Compound, Symmetry, System, Theory, Remark, Result
Ra5(PO4)3Cl, P63/m, (10-12) surface, ML-r²SCAN, -, surface formation energy 0.62 J/m^2
Mo3Pt(112) surface, P4/mmm, -, ML-r²SCAN, -, E_vac − E_F 4.42 eV
hexagonal La(0001) on AgYTe2(101), -, -, ML-r2SCAN+rVV10 with HSE06 band edges, this method failed a lab check, E_c − E_F at the interface 0.27 eV
MgPtIrO6, P-31c, "(11-23) surface, from the bulk band edges", ML-r²SCAN, -, IP 6.58 eV
Mg2CuGe2, C2/m, -, ML-PBEsol+SOC, -, resistivity ρ at 300 K 20.6 μΩ cm
Pd8Co3CdSb3Te6, Cmmm, -, ML-r²SCAN, -, heat of formation -0.28 eV/atom
"junction between NaSbO3 and BiSc0.75Al0.25O3, pseudomorphic on SrTiO3(001)", -, -, an ML model of a dielectric-dependent hybrid+SOC, this method failed a lab check, valence-band edge of NaSbO3 above that of BiAl0.25Sc0.75O3 -1.72 eV
NaNbO3, Pmn21, -, ML-r²SCAN, -, electron effective mass m* 0.68 m_e
KGaO2(010) surface, Pbca, from the bulk band edges, ML-HSE06, -, IP 6.09 eV
La2BN3(110) surface, C2/c, -, ML-r²SCAN, -, IP 3.18 eV
Pt2SeS3, C2/m, "Pt and S on each other's sites, charge: 0", ML-r2SCAN+rVV10, -, formation energy of a pair of neighbouring anti-site defects 3.11 eV
Hf2In3(0001) surface, R-3m, -, ML-PBEsol, -, E_vac − E_F 4.27 eV